Estimates, from a fitted model

# ML-estimated fundamental gap [eV]; ML-estimated thermal conductivity [W/(cm K)]; ML-estimated point of fusion [K]; ML-estimated atomic volume Ω [Å³ per atom]; ML-estimated bulk modulus B [GPa]
Ba2Sc2Ga4O11: 4.41, 0.0266, 1873, 13.26, 114
CeBiS$_{0.8}$Se$_{1.2}$O: 0.37, 0.0082, 1474, 22.8, 72
silver aluminum gallium oxide AgAl$_{0.11}$Ga$_{0.89}$O$_{2}$: 2.62, 0.0413, 1557, 12.23, 162
AlCl0.06I2.94: 3.94, 0.0091, 458, 42.0, 8.1
calcium zinc tin phosphide CaZnSn$_{2}$P$_{4}$: 1.45, 0.0296, 1123, 24.8, 58
BaLu$_{5}$InSn$_{2}$S$_{14}$: 1.94, 0.0092, 1501, 22.9, 59
Sn2SbS1.59Se0.41I3 (space group Cmcm): 1.54, 0.00473, 684, 33.2, 21.2
CrSi$_{3}$AgO$_{8}$: 3.42, 0.0212, 1539, 12.27, 105
TiO1.96N0.04: 3.11, 0.057, 1975, 10.84, 204
Cu0.1Zn0.9SO3: 3.43, 0.0268, 952, 13.40, 47.3
lithium bismuth selenide LiBiSe$_{2}$: 0.21, 0.0081, 1120, 24.1, 40.4
MoSe$_{1.9}$Te$_{0.1}$: 1.45, 0.194, 1504, 20.3, 47.5
SiSnO$_{3}$: 3.39, 0.098, 1144, 14.83, 27.4
Y$_{2}$Si$_{1.2}$Ge$_{0.8}$O$_{7}$: 6.21, 0.0335, 1930, 12.28, 161
As$_{0.92}$Fe$_{0.08}$I$_{3}$: 2.09, 0.0062, 393, 40.2, 9.4
Cs$_{2}$SnBr$_{0.1}$Cl$_{5.9}$: 4.56, 0.0076, 798, 31.0, 10.0
potassium tin palladium iodide K$_{2}$Sn$_{0.03}$Pd$_{0.97}$I$_{6}$: 1.12, 0.0065, 627, 38.1, 14.3
CsFeS1.6O0.4: 1.34, 0.0179, 1163, 27.1, 26.5
Gd2Sn12I6Se3Cl18: 2.43, 0.00390, 647, 30.0, 22.2
LiY(GeO$_{3}$)$_{2}$: 5.36, 0.0379, 1631, 12.31, 103
potassium vanadium iron oxide KV$_{2}$FeO$_{7}$ (space group P2$_{1}$/c, monoclinic): 1.70, 0.0267, 1227, 14.67, 48.9
K$_{3}$PS$_{3}$Se (space group P-42$_{1}$c, tetragonal): 3.22, 0.0088, 940, 27.9, 18.4
BaNa$_{0.15}$Ag$_{0.85}$P$_{3}$O$_{9}$: 4.85, 0.0111, 1074, 14.24, 50
potassium nickel carbide K$_{2}$NiC$_{2}$: 1.94, 0.0308, 1088, 22.3, 33.3